Estimates for ideal, clean interfaces

crystal & method & remark & result \\
\hline
cubic Fe$_{3}$O$_{4}$(100) deposited on cubic Fe$_{3}$Al(100) & ML-predicted r2SCAN+rVV10 & - & work of separation (WoS) 3.45 J m⁻² \\
tetragonal Sr$_{3}$Ti$_{2}$O$_{7}$(001) deposited on orthorhombic BiCuS$_{2}$(001) & ML-predicted r2SCAN+rVV10 & - & work of separation (WoS) 0.51 J m⁻² \\
cubic Pb(100) deposited on cubic Si(100) & ML-predicted r2SCAN+rVV10 & this method failed a lab check: work of separation & work of separation (WoS) 1.23 J m⁻² \\
cubic Ni(100) deposited on cubic ScS(100) & ML-predicted r2SCAN+rVV10 & - & work of separation (WoS) 2.43 J m⁻² \\
tetragonal Ta$_{5}$Si$_{3}$(110) deposited on trigonal Ti$_{2}$O(0001) & ML-predicted r2SCAN+rVV10 & - & work of separation (WoS) 4.96 J m⁻² \\
cubic YPt$_{3}$(100) deposited on tetragonal Pb$_{2}$ZrTiO$_{6}$(110) [perovskite (100)] & ML-predicted r2SCAN+rVV10 & this method failed a lab check: work of separation & work of separation (WoS) 2.64 J m⁻² \\
R-3 Mo3Te4(10-11) on P212121 BeO2H2(001) & ML-predicted r2SCAN+rVV10 & this method failed a lab check: work of separation & work of separation (WoS) 0.28 J m⁻² \\
orthorhombic KAs(001) deposited on cubic ScPdSb(110) & ML-predicted r2SCAN+rVV10 & - & work of separation (WoS) 0.81 J m⁻² \\
NiAl(110) on OsB2(210) (ruthenium diboride structure) & ML-predicted r2SCAN+rVV10 & this method has passed no lab check, and failed one on pairs that react & interfacial cleavage energy 3.18 J m⁻² \\
Cmcm YSi(010) on Pm-3m SrMg(110) & ML-predicted r2SCAN+rVV10 & - & work of separation (WoS) 1.12 J m⁻² \\
orthorhombic PdSi(101) deposited on orthorhombic SiSe$_{2}$(010) & ML-predicted r2SCAN+rVV10 & this method failed a lab check: work of separation & work of separation (WoS) 0.56 J m⁻² \\
Y-ended YB$_{2}$(11$\bar{2}$1) (aluminium diboride structure) covered by Al(111) & ML-predicted r2SCAN+rVV10 & this method has passed no lab check, and failed one on pairs that react & interfacial cleavage energy 1.9 J m⁻² \\